About these data: all values are estimated by a machine-learned model of the named method and are neither calculated nor measured. Some random noise has been added.

The value we adopt for the estimated r²SCAN interface segregation energy (lowest-energy interface site minus semiconductor bulk site) of an extra Pt atom between lattice sites located at the Si(001)/V3Ir boundary (remark: an idealized interface) is -2.4 eV.
For interstitial C next to interstitial Nb in wurtzite ZnO (P63mc), estimated HSE06 gives the E_b for neutral pair from neutral constituents (> 0 is attractive) as 3.4 eV.
The estimated HSE06 pairing energy (neutral defects, energy cost of separating the pair) for an interstitial chromium atom neighboring silicon substituting for oxygen (Cr_i–Si_O) in tetragonal stannous oxide is 1.4 eV.
The predicted relaxed adhesion energy (work per area to split the interface, minimized over which surface keeps the impurity) for a layer of Cr(110) on a substrate of La2O3(0001) (A-type sesquioxide structure) with O at a dose of 2.8e14 cm^-2 sandwiched between them (remark: this method failed a lab check: a work of adhesion's change between two substrates), using estimated r2SCAN+rVV10, is 1.6 J/m2.
The entry for the Ag(Si)–Nbᵢ pair in zinc-blende Si₀.₅Ge₀.₅ (ordered arrangement of the alloy atoms) records the estimated HSE06 binding energy Eb (neutral pair from neutral constituents, energy cost of separating the pair) as 2.2 eV.
In the estimated HSE06 description of C on Sb's site next to interstitial Ag in zinc-blende GaSb (F-43m), the E_b for neutral defects (positive means attraction) is 0.66 eV.
At the estimated r²SCAN level, the segregation energy (minimum dopant energy over interface sites minus its energy within the semiconductor) for interstitial vanadium sitting between the Zr5Si3 (Mn5Si3 type) film and the Si(111) surface (remark: an idealized interface) is about -3.3 eV.
What does estimated HSE06 give for the pairing energy for neutral pair from neutral constituents (energy released on pairing) of a Mn substitutional on Ge complexed with the F interstitial (Mn_Ge–F_i) in zinc-blende Si0.5Ge0.5 (an ordered alloy)? about 0.7 eV.
In the case of a pair of adjacent defects in 1L MoS2 comprising the Cl-on-S substitution and one Pt atom adsorbed on the sheet (remark: all defects neutral), the pair binding energy from estimated HSE06 is about 2.39 eV.
For a defect pair of interstitial Fe and a vacancy on the O sublattice in B1 magnesium oxide, the complex binding energy (> 0 is attractive) for neutral defects at the estimated HSE06 level of theory is 4.6 eV.
Entry for In(101) bonded to VSi-terminated V3Si(001) (A15 structure) with F at an areal density of 9.2 nm^-2 in between (remark: not checked against measurements): estimated r²SCAN interfacial work of separation = 0.73 J/m2.
For the binding energy (positive if they attract) (between neutral defects) for a strontium atom occupying a silicon lattice site complexed with a gold atom occupying a silicon lattice site in zinc-blende SiGe (F-43m, #216, ordered alloy), the estimated HSE06 value is 1.2 eV.
We report the estimated HSE06 binding energy (positive if they attract) (between neutral defects) for a defect pair of a Bi-on-Ga substitution and the Pt interstitial (Bi_Ga–Pt_i) in GaAs as 1.0 eV.
The entry for Cr(110) on SiO2(111) (α-cristobalite structure) with Al at a coverage of 0.61 ML where the two meet (remark: this method failed a lab check: a work of adhesion's change between two substrates) records the estimated r2SCAN+rVV10 interfacial work of separation (both surfaces relaxed, impurity retained by the one that binds it more strongly) as 1.8 J/m2.
Here the best-site segregation energy for Te on a host lattice site at the MnSi/Ge(001) interface (remark: an idealized interface) is given by estimated r²SCAN as -2.5 eV.
Q: What is the estimated r²SCAN energy of segregation (dopant at the optimal interface site minus dopant in the semiconductor) for the Ti interstitial at the junction of MnSi and SiGe(001) (remark: an idealized interface)? A: -2.17 eV.
